Machine-learning estimates, not calculations

Q: What does ML-r2SCAN+rVV10 give for cubic VH₂ (111) on hexagonal Sm (0001)?
A: The work of separation is 2.29 J/m².

Task: estimate the ML-r2SCAN+rVV10 result for 413 MAX phase AlTi₄N₃ (0001) on cubic Co₂MnSi (111).
Answer: work of separation 4.92 J/m²

Q: What does ML-r2SCAN+rVV10 give for F-43m NiMnSb(111) on P63/mcm Hf5Ge3(0001)?
A: The work of separation is 3.27 J/m².

Q: What does ML-r2SCAN+rVV10 give for orthorhombic RuSb₂ (010) on trigonal ZrS₂ (0001)?
A: The work of separation is 0.35 J/m².

Task: estimate the ML-r2SCAN+rVV10 result for hexagonal VP (101̄0) on hexagonal AuSn (101̄0).
Answer: work of separation 1.33 J/m²

Task: estimate the ML-r2SCAN+rVV10 result for orthorhombic YGe (111) on α-GaGeTe (0001) (remark: this method failed a lab check: work of separation).
Answer: work of separation 0.54 J/m²

Task: estimate the ML-r2SCAN+rVV10 result for tetragonal MoSi₂ (101) on hexagonal C (0001).
Answer: work of separation 0.38 J/m²

Task: estimate the ML-r2SCAN+rVV10 result for P6/mmm ScB2(11-20) on Pbcn W2C(010).
Answer: work of separation 4.83 J/m²

Q: What does ML-r2SCAN+rVV10 give for face-centered cubic Au (110) on tetragonal Ta₄N₅ (100)?
A: The work of separation is 2.17 J/m².

Q: What does ML-r2SCAN+rVV10 give for CrB-type TaB (010) on NaCl-type TbN (100) (remark: this method failed a lab check: work of separation)?
A: The work of separation is 2.95 J/m².

Task: estimate the ML-r2SCAN+rVV10 result for Pnma PtSi(101) on Pnma GdScO3(100) (remark: this method failed a lab check: work of separation).
Answer: work of separation 1.41 J/m²

Task: estimate the ML-r2SCAN+rVV10 result for Cmcm LaRh(010) on Fm-3m NdS(100).
Answer: work of separation 1.54 J/m²

Task: estimate the ML-r2SCAN+rVV10 result for F-43m AlSb(100) on Pnma AlO2H(100).
Answer: work of separation 0.62 J/m²

Task: estimate the ML-r2SCAN+rVV10 result for cubic YB₁₂ (111) on cubic LaPt₂ (111).
Answer: work of separation 4.36 J/m²

Task: estimate the ML-r2SCAN+rVV10 result for hexagonal YGa₂ (101̄1) on hexagonal Cd (0001).
Answer: work of separation 1.48 J/m²

Task: estimate the ML-r2SCAN+rVV10 result for P63/mmc Mg(10-10) on Fm-3m TiC(100).
Answer: work of separation 1.73 J/m²

Task: estimate the ML-r2SCAN+rVV10 result for cubic MgAu (111) on oP₁₀-CrB₄ (101).
Answer: work of separation 2.1 J/m²

Q: What does ML-r2SCAN+rVV10 give for Zn (0001)/Ta₂O₅ (111) (remark: this method failed a lab check: a work of adhesion's change between two substrates)?
A: The work of separation is 0.41 J/m².

Q: What does ML-r2SCAN+rVV10 give for TiO₂ (101) (P4₂/mnm) on orthorhombic MgB₄ (001)?
A: The work of separation is 2.34 J/m².

Task: estimate the ML-r2SCAN+rVV10 result for P6/mmm SrAg5(0001) on R-3c InF3(0001) (remark: this method failed a lab check: work of separation).
Answer: work of separation 1.62 J/m²

Q: What does ML-r2SCAN+rVV10 give for Cmcm CrB(010) on Fd-3m ScNi2(111)?
A: The work of separation is 4.98 J/m².

Q: What does ML-r2SCAN+rVV10 give for tetragonal NbP (101) on bcc Cr (110)?
A: The work of separation is 3.93 J/m².

Task: estimate the ML-r2SCAN+rVV10 result for TaN (101̄0) (P6̄m2) on cubic Laves phase PrMg₂ (100).
Answer: work of separation 2.38 J/m²

Q: What does ML-r2SCAN+rVV10 give for orthorhombic Ag₃Sn (100) on cubic HfW₂ (111)?
A: The work of separation is 3.7 J/m².

Q: What does ML-r2SCAN+rVV10 give for C49 HfGe₂ (021) on rhombohedral KNdS₂ (0001) (remark: this method failed a lab check: work of separation)?
A: The work of separation is 0.38 J/m².

Q: What does ML-r2SCAN+rVV10 give for I4/mcm Co2B(101) on Pm-3m YbIn(110)?
A: The work of separation is 2.73 J/m².

Q: What does ML-r2SCAN+rVV10 give for cubic NbO (100) on tetragonal Zr₃Te (110)?
A: The work of separation is 3.37 J/m².

Q: What does ML-r2SCAN+rVV10 give for rhombohedral KYS₂ (0001) on cubic HgF₂ (111)?
A: The work of separation is 0.71 J/m².

Q: What does ML-r2SCAN+rVV10 give for hexagonal Ti (0001) on cubic Nb₃Sn (110)?
A: The work of separation is 4.55 J/m².

Task: estimate the ML-r2SCAN+rVV10 result for hexagonal NbB₂ (112̄0) on cubic Si (100) (remark: this method failed a lab check: work of separation).
Answer: work of separation 2.62 J/m²

Task: estimate the ML-r2SCAN+rVV10 result for Pm-3m BaNbO3(100) on R-3m NaErS2(10-14) (remark: this method failed a lab check: work of separation).
Answer: work of separation 1.83 J/m²

Task: estimate the ML-r2SCAN+rVV10 result for α-Tl (0001) on CaCu5-type YCo₅ (101̄0).
Answer: work of separation 2.37 J/m²